These calculated values have been blurred a little, so none is exact

We ran approximate HSE06 on a Be_Ga substitution paired with a H interstitial in zinc-blende GaAs and found that its binding energy with pair and constituents neutral is 2.24 eV.
We ran approximate HSE06 on the 1NN complex of substitutional O on the N site with Al occupying one B site in bulk hexagonal BN and found that its fixed-charge binding energy for Al_B(-1) + O_N(0) → Al_B–O_N(-1) is 3.1 eV.
When the Ge vacancy with the Ga_Ge substitutional defect as its nearest neighbour in diamond-cubic Ge (space group Fd-3m) is calculated with approximate HSE06, the binding energy associated with Ga_Ge(-1) + v_Ge(0) → Ga_Ge–v_Ge(-1) is 0.64 eV.
We ran approximate HSE06 on In substituting for Ga directly beside Fe on the Ga sublattice in wurtzite GaN and found that its equilibrium binding energy at mid-gap is 0.4 eV.
When the Si-on-C substitution paired with a single Cl atom replacing C at nearest-neighbour distance in 4H-SiC (space group P63mc) is calculated with approximate HSE06, the complex binding energy, Cl_C(+2) + Si_C(0) → Cl_C–Si_C(+2) is 0.15 eV.
We ran approximate HSE06 on B in place of one Si atom paired with C on the O site in alpha-quartz SiO2 (remark: B_Si–C_O(-3) has rearranged away from the named sites; B_Si–C_O(-3) may not be converged) and found that its binding energy (positive if they attract) (B_Si(-1) + C_O(-2) → B_Si–C_O(-3)) is -1.49 eV.
When a nearest-neighbor pair of a vacancy on the nitrogen site and silicon replacing an aluminum atom in wurtzite AlN (space group P63mc) is calculated with approximate HSE06 (remark: Si_Al–v_N(-4) may not be converged), the binding energy (Fermi level at the conduction band's bottom) is 2.67 eV.
We ran approximate HSE06 on one Hf atom in place of a host Y atom with the O_i defect as its nearest neighbour in cubic Y2O3 and found that its equilibrium binding energy at the conduction band's bottom is 0.15 eV.